crystal & theory & remark & conduction-band offset (second layer minus the first layer) [eV] \\
\hline
In0.3125Ga0.6875P/Si on GaAs(001) & ML-HSE06 + spin-orbit coupling & this method failed a lab check & -0.82 \\
CdS$_{0.625}$Te$_{0.375}$/Hg$_{0.1875}$Cd$_{0.8125}$Se, (001) orientation, at the in-plane lattice constant of InP & ML-HSE06 + spin-orbit coupling & this method failed a lab check & -0.47 \\
In$_{0.4375}$Ga$_{0.5625}$As$_{0.625}$P$_{0.375}$/AlP, (001) orientation, at the in-plane lattice constant of GaP & ML-HSE06 + spin-orbit coupling & this method failed a lab check & -0.26 \\
Zn$_{0.1875}$Cd$_{0.5625}$Mg$_{0.25}$Te/Hg$_{0.3125}$Mg$_{0.6875}$Te, (001) orientation, at the in-plane lattice constant of CdTe & ML-HSE06 + spin-orbit coupling & this method failed a lab check & -0.17 \\
Al0.75Ga0.25As0.8125P0.1875/Al0.6875Ga0.3125As0.6875P0.3125 on AlAs(110) & ML-HSE06 + spin-orbit coupling & this method failed a lab check & -0.01 \\
Al$_{0.5}$Ga$_{0.5}$As/InAs, (001) orientation, at the in-plane lattice constant of InP & ML-HSE06 + spin-orbit coupling & this method failed a lab check & -0.88 \\
In$_{0.1875}$Al$_{0.75}$Ga$_{0.0625}$As/Si$_{0.46875}$Ge$_{0.53125}$, (110) orientation, at the in-plane lattice constant of GaAs & ML-HSE06 + spin-orbit coupling & this method failed a lab check & -0.20 \\
Hg$_{0.4375}$Cd$_{0.5625}$S/In$_{0.375}$Al$_{0.625}$As, (001) orientation, at the in-plane lattice constant of GaAs & ML-HSE06 + spin-orbit coupling & this method failed a lab check & 1.29 \\